Estimated by a model fitted to DFT

With ML-predicted HSE06, we obtain for As substituting for N next to a C atom occupying a N site in wurtzite AlN (remark: shallow levels aren't counted) a +2/+1 ionization level above the VBM of 1.09 eV.

Calculations on one Mn atom in an interstitial position adjacent to W occupying one Hf site in HfZrO4 (Pc) (an ordered alloy) with ML-HSE06 (remark: shallow levels aren't counted) yield a position of the +1/0 level above the VBM of 3.74 eV.

With surrogate HSE06, we obtain for B on Hf's site next to F on O's site in monoclinic HfO2 (remark: shallow levels aren't counted) a transition level above valence band (-1/-2) of 5.17 eV.

Calculations on Se on N's site next to interstitial vanadium (V, which isn't a vacancy) in wurtzite GaN (P63mc) with surrogate HSE (remark: shallow levels aren't counted) yield a transition level above valence band (+1/0) of 3.18 eV.

With ML-predicted HSE06, we obtain for Ga at a N site next to a K_B substitution in BN (F-43m) (remark: shallow levels aren't counted) a 0/-1 level relative to the VBM of 3.24 eV.

Calculations on the first-neighbour pair formed by one Nb atom in place of a host Ga atom and the Sr-on-Ga substitution in β-Ga2O3 with ML-HSE06 (remark: shallow levels aren't counted) yield a position of the +1/0 level above the VBM of 3.3 eV.

With ML-predicted HSE06, we obtain for substitutional titanium on the scandium sublattice next to a V_O vacancy in cubic Sc2O3 (Ia-3) (remark: shallow levels aren't counted) a thermodynamic -1/-2 level above the valence band of 5.65 eV.

Calculations on substitutional As on the Al site in the first coordination shell of F on the O sublattice in theta-Al2O3 with ML-estimated HSE06 (remark: shallow levels aren't counted) yield a location of ε(-1/-3) above the valence band edge of 6.38 eV.

Calculations on a single K interstitial as a nearest neighbour of substitutional Ca on the Si site in α-quartz SiO2 with surrogate HSE06 (remark: shallow levels aren't counted) yield a 0/-1 thermodynamic level (from VBM) of 2.28 eV.

With surrogate HSE06, we obtain for the Si monovacancy paired with Y on the Si sublattice at nearest-neighbour distance in HfSiO4 (I41/amd) (remark: shallow levels aren't counted) a location of ε(-1/-2) above the valence band edge of 2.75 eV.

With ML-estimated HSE06, we obtain for Li at a Zn site next to a Nb atom occupying a Zn site in B4 ZnO (remark: shallow levels aren't counted) a location of ε(+1/0) above the valence band edge of 2.49 eV.

With ML-predicted HSE06, we obtain for one Be atom in an interstitial position immediately neighbouring Al occupying one Y site in bixbyite Y2O3 (remark: shallow levels aren't counted) a E(-1/-2) − E_VBM of 5.58 eV.

Calculations on the Te_O-C_i complex in m-ZrO2 with ML-estimated HSE06 (remark: shallow levels aren't counted) yield a transition level above valence band (0/-2) of 3.7 eV.

Calculations on the Nb_In-Ni_i complex in c-In2O3 with estimated HSE06 (remark: shallow levels aren't counted) yield a +4/+2 thermodynamic level (from VBM) of 1.49 eV.

Calculations on a complex of the I-on-O substitution and B at a site normally held by Ti at nearest-neighbour separation in tetragonal SrTiO3 (I4/mcm) with ML-estimated HSE06 (remark: shallow levels aren't counted) yield a location of ε(+3/+2) above the valence band edge of 0.61 eV.

Calculations on O on S's site next to interstitial N in zinc-blende ZnS with ML-estimated HSE06 (remark: shallow levels aren't counted) yield a E(+1/0) − E_VBM of 0.97 eV.